Machine-learning estimates, not calculations

When ZrSi2-type HfGe2(001)/rhombohedral RbLuS2(10-11) is calculated with ML-predicted r2SCAN+rVV10 (remark: this method failed a lab check: work of separation), the interfacial work of separation is 1.1 J m⁻².

We ran ML-predicted r2SCAN+rVV10 on orthorhombic Li2PdO2(001)/γ-Sr2GeSe4(010) and found that its interfacial work of separation is 0.5 J m⁻².

When the V(110)–RuSi(110) interface is calculated with ML-predicted r2SCAN+rVV10 (remark: this method has passed no lab check, and failed one on pairs that react), the interfacial work of separation is 4.6 J m⁻².

We ran ML-predicted r2SCAN+rVV10 on fcc Cu(111)/rhombohedral Sb(01-15) and found that its interfacial work of separation is 1.5 J m⁻².